Within ML-r2SCAN+rVV10 with HSE06 band edges, P42/mnm TiO2(100) on Fm-3m Na2Se(111) is found to have a valence band offset Ev(film) − Ev(substrate) of -2.6 eV.
a film of rhombohedral CdCN2(01-12) on rhombohedral RbSmO2(10-14) was studied in ML-r2SCAN+rVV10 with HSE06 band edges (remark: 4f levels left out), where its valence band offset Ev(film) − Ev(substrate) equals 0.4 eV.
a film of tetragonal ThOTe(001) on cubic KF(100) was studied in ML-r2SCAN+rVV10 with HSE06 band edges, where its valence band offset Ev(film) − Ev(substrate) equals 2.4 eV.
a film of tetragonal Ga2AsP(001) [zincblende (100)] on cubic HfO2(111) was studied in ML-r2SCAN+rVV10 with HSE06 band edges, where its valence band offset Ev(film) − Ev(substrate) equals 3.5 eV.
a film of rhombohedral Bi2Se3(0001) on cubic InAs(110), lattice match 2 was studied in ML-r2SCAN+rVV10 with HSE06 band edges, where its valence band offset Ev(film) − Ev(substrate) equals -0.7 eV.
Within ML-r2SCAN+rVV10 with HSE06 band edges, P63/mmc WSe2(0001) on I-4 ZnIn2Se4(001), fit 2 is found to have a valence band offset Ev(film) − Ev(substrate) of 0.2 eV.
Within ML-r2SCAN+rVV10 with HSE06 band edges, a film of hexagonal BaAgP(11-20) on cubic HfO2(111) is found to have a valence band offset Ev(film) − Ev(substrate) of 3.8 eV.
Within ML-r2SCAN+rVV10 with HSE06 band edges, a film of orthorhombic BaSi2O5(100) on tetragonal BiOBr(001) is found to have a valence band offset Ev(film) − Ev(substrate) of 1.6 eV.
Within ML-r2SCAN+rVV10 with HSE06 band edges, a film of tetragonal MgGeAs2(100) on cubic Tl2PtCl6(111) is found to have a valence band offset Ev(film) − Ev(substrate) of 1.8 eV.
Within ML-r2SCAN+rVV10 with HSE06 band edges, a film of cubic KCl(100) on PtS3(001) [P2_1/m] is found to have a valence band offset Ev(film) − Ev(substrate) of -1.5 eV.
C2/c Nb2O5(001) on Fd-3m C(111) was studied in ML-r2SCAN+rVV10 with HSE06 band edges, where its valence band offset Ev(film) − Ev(substrate) equals -1.6 eV.
a film of rhombohedral Al2O3(0001) on rhombohedral Ba3As2O8(0001) was studied in ML-r2SCAN+rVV10 with HSE06 band edges, where its valence band offset Ev(film) − Ev(substrate) equals 0.2 eV.
a film of cubic ZrO2(110) on tetragonal AlInP2(112) [zincblende (110)] was studied in ML-r2SCAN+rVV10 with HSE06 band edges, where its valence band offset Ev(film) − Ev(substrate) equals -3.0 eV.
a film of orthorhombic MgTe2O5(110) on monoclinic As2Te3(201) was studied in ML-r2SCAN+rVV10 with HSE06 band edges, where its valence band offset Ev(film) − Ev(substrate) equals -0.9 eV.
a film of hexagonal TlInS2(0001) on cubic BaSnO3(110), lattice match 2 was studied in ML-r2SCAN+rVV10 with HSE06 band edges, where its valence band offset Ev(film) − Ev(substrate) equals 2.8 eV.
Within ML-r2SCAN+rVV10 with HSE06 band edges, a film of SiO2(001) [P4_12_12] on trigonal Te(10-10) is found to have a valence band offset Ev(film) − Ev(substrate) of -4.0 eV.
a film of tetragonal ZnF2(100) on tetragonal KGa3(112) was studied in ML-r2SCAN+rVV10 with HSE06 band edges, where its valence band offset Ev(film) − Ev(substrate) equals -5.2 eV.
Within ML-r2SCAN+rVV10 with HSE06 band edges, Fm-3m BaO(100) on Pm-3m SrMnO3(100) is found to have a valence band offset Ev(film) − Ev(substrate) of 0.1 eV.
a film of tetragonal BaHBr(101) on cubic GaAs(110) was studied in ML-r2SCAN+rVV10 with HSE06 band edges, where its valence band offset Ev(film) − Ev(substrate) equals -2.2 eV.
a film of orthorhombic BaBr2(001) on orthorhombic CdP2(100) was studied in ML-r2SCAN+rVV10 with HSE06 band edges, where its valence band offset Ev(film) − Ev(substrate) equals -2.2 eV.
Cmc21 BaZnF4(110) on I4/mcm TlInSe2(110) was studied in ML-r2SCAN+rVV10 with HSE06 band edges, where its valence band offset Ev(film) − Ev(substrate) equals -3.9 eV.
a film of hexagonal CaIn2P2(10-10) on orthorhombic SrHfO3(001), lattice match 2 was studied in ML-r2SCAN+rVV10 with HSE06 band edges, where its valence band offset Ev(film) − Ev(substrate) equals 4.5 eV.
a film of orthorhombic Sb2Se3(100) on trigonal SiO2(10-11), lattice match 2 was studied in ML-r2SCAN+rVV10 with HSE06 band edges, where its valence band offset Ev(film) − Ev(substrate) equals 3.6 eV.
Within ML-r2SCAN+rVV10 with HSE06 band edges, a film of cubic ZnSe(100) on orthorhombic Ta3N5(001), lattice match 2 is found to have a valence band offset Ev(film) − Ev(substrate) of 0.4 eV.
Within ML-r2SCAN+rVV10 with HSE06 band edges, C2/m Al2O3(100) on Pm-3m KZnF3(100) is found to have a valence band offset Ev(film) − Ev(substrate) of 1.3 eV.
a film of tetragonal Th2N2Te(102) on orthorhombic AlInN2(010) [wurtzite (10-10)], lattice match 2 was studied in ML-r2SCAN+rVV10 with HSE06 band edges, where its valence band offset Ev(film) − Ev(substrate) equals 1.5 eV.
Within ML-r2SCAN+rVV10 with HSE06 band edges, a film of orthorhombic RuSb2(110) on orthorhombic GdScO3(100) (remark: 4f levels left out) is found to have a valence band offset Ev(film) − Ev(substrate) of 2.9 eV.
P21/m HfSe3(001) on Cmc21 HfGeTe4(010) was studied in ML-r2SCAN+rVV10 with HSE06 band edges, where its valence band offset Ev(film) − Ev(substrate) equals -0.8 eV.
Within ML-r2SCAN+rVV10 with HSE06 band edges, a film of cubic Rb2SnCl6(110) on orthorhombic CaZrO3(001) is found to have a valence band offset Ev(film) − Ev(substrate) of -1.6 eV.
Within ML-r2SCAN+rVV10 with HSE06 band edges, C2/c CaAl4O7(110) on I-42d CuInTe2(110) is found to have a valence band offset Ev(film) − Ev(substrate) of -3.1 eV.
Within ML-r2SCAN+rVV10 with HSE06 band edges, a film of cubic SrTiO3(100) on cubic BaSnO3(100) is found to have a valence band offset Ev(film) − Ev(substrate) of 0.4 eV.
Within ML-r2SCAN+rVV10 with HSE06 band edges, a film of orthorhombic BaAu2P4(111) on cubic SrTiO3(110) is found to have a valence band offset Ev(film) − Ev(substrate) of 2.9 eV.